Estimated by a model fitted to DFT

With ML-HSE06, we obtain for a nearest-neighbor pair of interstitial Cr and Ge in place of one Ca atom in α-CaF2 a charge-conserving binding energy for Ge_Ca(-1) + Cr_i(0) → Ge_Ca–Cr_i(-1) of 2.04 eV.
With ML-HSE06, we obtain for substitutional Ga on the Si site next to Li substituting for Si in alpha-quartz SiO2 (P3221) a binding energy (positive if they attract) (Ga_Si(-1) + Li_Si(-3) → Ga_Si–Li_Si(-4)) of -2.31 eV.
With estimated HSE06, we obtain for O on the As site paired with W replacing a Ga atom in zinc-blende GaAs a binding energy for all-neutral constituents of 1.43 eV.
Calculations on the nearest-neighbour pair of one Be atom in an interstitial position and substitutional Hf on the Si site in β-Si3N4 with ML-predicted HSE06 yield a binding energy (positive if they attract) (Hf_Si(-1) + Be_i(0) → Hf_Si–Be_i(-1)) of 1.07 eV.
Calculations on the Li_i defect directly beside the P_Si substitutional defect in diamond cubic Si (Fd-3m) with ML-estimated HSE06 yield a pair binding energy at total charge 0 of -0.01 eV.
Calculations on Ga on N's site next to interstitial Mn in hexagonal BN with surrogate HSE06 yield a binding energy for all-neutral constituents of 3.85 eV.
With ML-estimated HSE06, we obtain for an extra, interstitial H atom beside Zr at an In site in InGaZnO4 (P2/m) (an ordered alloy) a reaction energy gain for Zr_In(+1) + H_i(+1) → Zr_In–H_i(+2) of -0.15 eV.
With ML-predicted HSE06, we obtain for a complex of the Sc_La substitutional defect and the F_O substitutional defect at nearest-neighbour separation in rhombohedral LaAlO3 (R-3c) an equilibrium binding energy at the valence band's top of 0.01 eV.